Surrogate-model predictions for materials that may not exist:

## Sc3Pt4Pd4 (space group Immm)
ML-r²SCAN results
−ε′/ε″ (633 nm): 0.01

## La4RuPd2 (space group C2/m)
ML-r²SCAN results
−ε′/ε″ (633 nm): 0.04

## Co2PdGe (space group I4/mmm)
ML-r²SCAN results
−ε′/ε″ (633 nm): 0.26

## KAl2Ag6Bi2 (space group Pmm2)
ML-r²SCAN results
−ε′/ε″ (633 nm): 0.24